Estimates, from a fitted model

For each compound: ML-estimated Debye θ [K]; ML-estimated atomic volume Ω [Å³]; ML-estimated room-temperature thermal conductivity [W/(m K)]; ML-estimated melting point T_m [K]
Ir5Ni17Ge8: 310 12.23 5.8 1347
Mn2.02V1.076Al0.8317Gd0.0723: 480 13.66 13 1611
CaRe0.75Ru0.25O3: 450 11.76 3.2 1821
AgPb3S5: 164 24.5 0.66 913
KLaNiN: 217 23.5 4.1 1168
NdNiSb2: 258 23.0 11 1583
Ti1.108Fe1.0998Y0.1222Sb: 361 17.15 4.8 1629
CFe6V6: 487 11.62 7.9 1659
Se0.7O0.3: 169 23.1 1.9 506
F-43m Sc2Se3: 297 24.0 3.0 1829
InTePt2: 163 20.0 15 1266
ZrRhGe: 360 16.50 10 2125
Yb0.8836Ca0.0564Fe4Sb12.07: 287 22.2 1.5 1143
TaCrSi: 440 14.02 6.3 2271
Ba0.92Ni4Sb3.1Sn8.9: 258 22.7 18 1053
Tl5In2Se3S2: 127 28.4 0.45 793
In7NiPd2: 238 20.4 42 902
Cu0.75F2Mg0.25: 414 11.48 3.2 1141
Zn0.2532Hg0.1688In0.413Se: 190 26.6 1.2 1197
I4/mmm B2Cu2Au: 331 11.01 35 1224
GdAl1.01Si0.99: 399 20.3 4.5 1815
Ba2NiN2: 239 21.7 2.2 1373
Fe0.86Rh1.14: 378 13.43 35 1675
TiGa4Fe: 364 14.96 18 1154